Machine-learning estimates, not calculations

Task: estimate the ML-estimated HSE06 result for the Hf vacancy with a single N atom replacing O as its nearest neighbour in polar orthorhombic HfO2 (Pca21) (remark: shallow levels aren't counted).
Answer: thermodynamic charge transition level (0/-1) from the valence band 2.5 eV

Q: What does ML-estimated HSE06 give for B on Ga's site next to interstitial N in β-Ga2O3 (remark: shallow levels aren't counted)?
A: The thermodynamic charge transition level (+2/+1) from the valence band is 1.61 eV.

Q: What does ML-estimated HSE06 give for a complex of F substituting for Si and the F_C substitutional defect at nearest-neighbour separation in 4H-SiC (remark: shallow levels aren't counted)?
A: The 0/-1 level relative to the VBM is 2.66 eV.

Q: What does ML-HSE06 give for the N_Si-Sc_Si complex in diamond cubic Si (Fd-3m) (remark: shallow levels aren't counted)?
A: The thermodynamic 0/-1 level above the valence band is 1.03 eV.

Q: What does ML-predicted HSE06 give for an extra Cu atom between lattice sites directly beside Sc substituting for Zr in monoclinic ZrO2 (remark: shallow levels aren't counted)?
A: The thermodynamic charge transition level (+2/+1) from the valence band is 0.68 eV.